At the ML-r2SCAN+U level, the (20-1) surface of Sr2CrRuO6 (space group C2/m) shows a predicted gap at face of 0.6 eV. According to ML-r2SCAN+U, the (131) surface of YMoO4 (space group Cmmm) has a predicted gap at face of 1.0 eV. At the ML-r2SCAN+U level, the (001) surface of stannous pyrophosphate (space group P-1) shows a predicted gap at face of 3.5 eV. At the ML-r²SCAN level, the (001) surface of SrCdB8O14 (space group P2_1) shows a predicted gap at face of 4.6 eV. According to ML-r²SCAN, the (110) surface of boron phosphide (space group F-43m) has a predicted gap at face of 0.5 eV. According to ML-r²SCAN, the (101) surface of ScVO4 (space group I41/a) has a predicted gap at face of 2.5 eV. At the ML-r²SCAN level, the (01-12) surface of AgAsS2 (space group R-3m) shows a predicted gap at face of 0.4 eV. At the ML-r²SCAN level, the (010) surface of copper(II) hexafluorotitanate (space group P-1) shows a predicted gap at face of 1.0 eV. According to ML-r²SCAN, the (010) surface of Ca2Y3ScB2O11 (space group Cc) has a predicted gap at face of 3.6 eV. According to ML-r2SCAN+U, the (001) surface of CaMo2O5 (space group Cmcm) has a predicted gap at face of 1.3 eV. At the ML-r2SCAN+rVV10 level, the (11-20) surface of bismuth chloride (space group P6_3/m) shows a predicted gap at face of 3.8 eV. At the ML-r2SCAN+U level, the (30-1) surface of GaZrVF6 (space group C2/c) shows a predicted gap at face of 1.7 eV.